Formula & Theory & Volumetric mass density [g cm⁻³] \\
\hline
amorphous 86.4SiO$_2$–13.6Ta$_2$O$_5$ (mol%) & an ML model of a learned potential & 3.36 \\
amorphous 66Al$_2$O$_3$–22Sc$_2$O$_3$–12Ta$_2$O$_5$ (mol%) & an ML model of a learned potential & 4.03 \\
amorphous Ge$_{43}$Te$_{14}$S$_{35}$Se$_8$ & an ML model of a learned potential & 3.99 \\
amorphous As$_{33}$Sb$_{32}$S$_{35}$ & an ML model of a learned potential & 4.44 \\
amorphous 33.3Al$_2$O$_3$–37.3SiO$_2$–29.3SrO (mol%) & an ML model of a learned potential & 3.07 \\
amorphous Si67In21Ti12 oxynitride with 33% N & an ML model of a learned potential & 3.31 \\
amorphous Te25Se75 & an ML model of a learned potential & 4.63 \\
amorphous La46Ta28Al26 oxide & an ML model of a learned potential & 6.09 \\
amorphous Si$_{41}$Ge$_7$S$_{52}$ & an ML model of a learned potential & 2.05 \\
amorphous 51.2La$_2$O$_3$–34.7GeO$_2$–14Al$_2$O$_3$ (mol%) & an ML model of a learned potential & 5.28 \\
amorphous Si$_{0.61}$Ta$_{0.22}$Mg$_{0.17}$O$_{1.011}$N$_{0.619}$ & an ML model of a learned potential & 4.15 \\
amorphous Si43Mg40Sc17 oxide & an ML model of a learned potential & 2.83 \\
amorphous Si$_{0.82}$Ti$_{0.18}$O$_{1.085}$N$_{0.61}$ & an ML model of a learned potential & 2.77 \\
amorphous As$_{24}$Sb$_{22}$Ga$_{18}$S$_{23}$Te$_{13}$ & an ML model of a learned potential & 4.88 \\
amorphous Si54Ta34Sr12 oxide & an ML model of a learned potential & 4.30 \\
amorphous Si$_{0.95}$Ta$_{0.05}$O$_{1.165}$N$_{0.574}$ & an ML model of a learned potential & 2.89 \\